Machine-learning estimates, not calculations

Formula; Space group; System; Theory; Remark; Result
Al2O3; C2/m; Ge in interstitial configuration, q = +2, θ-phase; ML-predicted r2SCAN; -; migration barrier 0.86 eV
3C-SiC; -; Au on Si's site next to Bi on Si's site; surrogate HSE06; shallow levels aren't counted; position of the +1/0 level above the VBM 0.38 eV
wurtzite GaN; P63mc; F on N's site next to interstitial Cu; surrogate HSE06; shallow levels aren't counted; transition level above valence band (+3/+1) 1.63 eV
h-BN; P63/mmc; Al_B-As_B pair; ML-predicted HSE06; -; fixed-charge binding energy (q = +1) 0.27 eV
GaP; -; Mn(i)^0, zinc-blende; ML-estimated r2SCAN; -; migration energy 0.58 eV
monoclinic HfO2; -; B on interstitial sites, q = +1; ML-HSE06; -; migration enthalpy 1.42 eV
Hf0.5Zr0.5O2 in hafnia's polar orthorhombic form, with Hf and Zr in alternate (001) planes; -; nearest-neighbour pair of interstitial Co and a single Be atom replacing Hf; surrogate HSE06; shallow levels aren't counted; +1/0 thermodynamic level below the CBM 3.43 eV
bixbyite In2O3; -; complex of Y occupying one In site and N occupying one O site at nearest-neighbour separation; ML-estimated HSE06; shallow levels aren't counted; +4/+3 level, VBM-referenced 0.91 eV
wurtzite BeO; -; interstitial Ta atom in the +3 charge state; surrogate r2SCAN; -; hopping barrier for long-range diffusion 2.18 eV
bulk 2H-MoS2; -; Re on the Mo site paired with an extra, interstitial Li atom; ML-HSE06; -; binding energy at E_F = the conduction band's bottom -0.05 eV
silicon; -; first-neighbour pair formed by interstitial Ni and an interstitial Na atom; ML-HSE06; -; equilibrium binding energy at mid-gap 0.06 eV
bixbyite Sc2O3; -; W on Sc's site next to Zn on Sc's site; ML-estimated HSE06; -; binding energy, neutral complex from neutral partners 4.17 eV
β-Si3N4; -; Sn_Si-Sn_Si complex; surrogate HSE06; -; reaction energy gain for Sn_Si(-2) + Sn_Si(0) → Sn_Si–Sn_Si(-2) 0.15 eV
C; Fd-3m; nearest-neighbor pair of S substituting for C and F on the C site; estimated HSE06; shallow levels aren't counted; transition level above valence band (+1/0) 2.2 eV
cubic CdTe; -; nearest-neighbor pair of an extra, interstitial F atom and a V_Te vacancy; estimated HSE06; -; binding energy at E_F = the conduction band's bottom 0.66 eV
germanium; -; single Ge vacancy immediately neighbouring a single Re atom replacing Ge; surrogate HSE06; -; binding energy (positive if they attract) (Re_Ge(+1) + v_Ge(-2) → Re_Ge–v_Ge(-1)) 2.77 eV
hexagonal La2O3; -; Ni interstitial adjacent to the Sr-on-La substitution; ML-predicted HSE06; -; binding energy of the neutral pair 2.83 eV
monoclinic ZrO2; -; C_O-I_O complex; ML-HSE06; -; binding energy associated with C_O(+6) + I_O(+1) → C_O–I_O(+7) -0.15 eV
beta-Ga2O3; -; nearest-neighbor pair of interstitial Ni and a Ga atom at an interstitial site; ML-estimated HSE06; -; equilibrium binding energy at the conduction band's bottom 0.42 eV
hafnon (HfSiO4); -; Ba replacing a Hf atom next to a vacancy on the Hf site; ML-predicted HSE06; shallow levels aren't counted; position of the -2/-4 level above the VBM 2.4 eV
zinc-blende GaAs; F-43m; substitutional Sn on the Ga sublattice next to a N_i interstitial; surrogate HSE06; shallow levels aren't counted; location of ε(+1/0) above the valence band edge 0.26 eV
wurtzite AlN; -; In substituting for Al immediately neighbouring the Sc_Al substitutional defect; estimated HSE06; -; fixed-charge binding energy for In_Al(0) + Sc_Al(0) → In_Al–Sc_Al(0) -0.04 eV
Cu2O; Pn-3m; first-neighbour pair formed by Br at a site normally held by O and P substituting for O; ML-estimated HSE06; shallow levels aren't counted; transition level above valence band (+2/+1) 0.01 eV
CuAu-I ordered InGaAs2; P-4m2; first-neighbour pair formed by the In interstitial and substitutional Li on the In site, an ordered alloy; estimated HSE06; -; binding energy (positive if they attract) (Fermi level at the valence band's top) 2.77 eV